Machine-learning estimates, not calculations

Fm-3m CoSi2(110) on Pm-3m NdHg(111) by surrogate r2SCAN+rVV10 -> work of separation 2.73 J/m²